Machine-learning estimates, not calculations

1. monoclinic ZrO₂, Crᵢ migration, charge state 0: ML-DFT-r2SCAN migration barrier 2.48 eV
2. ordered zinc blende InGaAs₂, Liᵢ migration, charge state +1: ML-predicted DFT-r2SCAN migration barrier 0.47 eV
3. zinc blende InP, carbon–vacancy pair moving on the phosphorus sublattice, charge state 0: surrogate DFT-HSE06 migration barrier 2.33 eV
4. rock salt TiN, tin–vacancy pair moving on the nitrogen sublattice: surrogate DFT-r2SCAN migration barrier 3.93 eV
5. ZnTe [F-43m], Al migration by the interstitial mechanism, zinc-blende, charge +1: estimated DFT-r2SCAN migration barrier 0.97 eV
6. zinc blende AlAs, Bᵢ migration, charge state 0: surrogate DFT-r2SCAN migration barrier 0.66 eV
7. θ-Al₂O₃, Sbᵢ migration, charge state +3: ML-estimated DFT-HSE06 migration barrier 1.52 eV
8. HfSiO4 [I41/amd], Bi migration by the interstitial mechanism, zircon-type, charge +5: ML-DFT-r2SCAN migration barrier 1.96 eV